The following values are all machine-learning estimates of the named functional's results, rather than calculations or measurements. Some random noise has been added.

For an extra chromium atom between lattice sites at an interface site in the Ca/Si (110) stack (remark: an idealized interface), the segregation energy (dopant energy at the best interface site minus that inside the semiconductor) expected from surrogate DFT (r2SCAN) is -1.3 eV.
What does surrogate DFT (r2SCAN) give for the segregation energy of the Cl_i defect at the Si (001) face beneath a layer of TaC (remark: an idealized interface)? -3.7 eV.
If surrogate DFT (r2SCAN) is used for the S_i defect at the plane of contact between Re (hcp) and Si (111) (remark: an idealized interface), the resulting best-site segregation energy (interface minus semiconductor interior) is -1.7 eV.
Here the interfacial dopant segregation energy for substitutional gallium on the Si site at the boundary between SiGe (001) and a film of a-HfO1.22N0.52 (remark: an idealized interface; a learned potential made the glass) is given by surrogate DFT (r2SCAN) as about -0.5 eV.
Applied to an extra palladium atom between lattice sites at an interface site in the ScGe/SiGe (110) stack (remark: an idealized interface), surrogate DFT (r2SCAN) gives the dopant segregation energy (best interface site relative to the semiconductor interior, negative if the interface is preferred) as about -1.50 eV.
